Output of a DFT surrogate:

Q: What does ML-r²SCAN give for rhombohedral Hf4CdIn [R3m]?
A: The interband ε2 (0.75 eV) is 36.7.

Task: estimate the ML-r²SCAN result for tetragonal ZrTiSn [P4/nmm].
Answer: interband ε2 (0.75 eV) 30.1

Task: estimate the ML-r²SCAN result for AgZr3 [R-3m].
Answer: interband ε2 (0.75 eV) 70

Q: What does ML-r²SCAN give for tetragonal Ta2PdRh3 [P4/mmm]?
A: The interband ε2 (0.75 eV) is 42.7.

Q: What does ML-r²SCAN give for monoclinic PtIr6Al2 [C2/m]?
A: The interband ε2 (0.75 eV) is 73.

Q: What does ML-r²SCAN give for orthorhombic PrYSi [Pmmm]?
A: The interband ε2 (0.75 eV) is 23.4.

Q: What does ML-r²SCAN give for Nb2ZnCd2CuPd2 [C2/m]?
A: The interband ε2 (0.75 eV) is 43.1.

Q: What does ML-r2SCAN+rVV10 give for monoclinic Mn4GaTe2S [P2/m]?
A: The interband ε2 (0.75 eV) is 9.0.

Task: estimate the ML-r²SCAN result for monoclinic Mg3Sc9Ni8Au4 [Cm].
Answer: interband ε2 (0.75 eV) 52

Task: estimate the ML-r²SCAN result for orthorhombic Ti4Ru3Al [Cmmm].
Answer: interband ε2 (0.75 eV) 36.4

Q: What does ML-r²SCAN give for rhombohedral Ti2ScSe [R3m]?
A: The interband ε2 (0.75 eV) is 34.6.

Q: What does ML-r²SCAN give for cubic V2BS [I4132]?
A: The interband ε2 (0.75 eV) is 43.6.